Machine-learning estimates, not calculations

Within ML-predicted HSE06 hybrid DFT, Ca on Ga's site next to W on Ga's site in beta-Ga2O3 (C2/m) (remark: shallow levels aren't counted) is found to have a (+2/+1) level relative to the valence band maximum of 2.21 eV.
Within ML-predicted HSE06 hybrid DFT, a Na interstitial paired with a W-site vacancy in 2H-WSe$_2$ (P6$_3$/mmc) (remark: shallow levels aren't counted) is found to have a (0/-1) level relative to the valence band maximum of 0.45 eV.
A P-site vacancy paired with a Hf-for-Ga substitution in zinc blende GaP was studied in ML-HSE06 hybrid DFT (remark: shallow levels aren't counted), where its (+2/0) level relative to the valence band maximum equals 0.68 eV.
A Fe interstitial paired with a Ga-for-O substitution in cubic Y$_2$O$_3$ (Ia$\bar{3}$) was studied in ML-HSE06 hybrid DFT (remark: shallow levels aren't counted), where its (+7/+6) level relative to the valence band maximum equals 1.26 eV.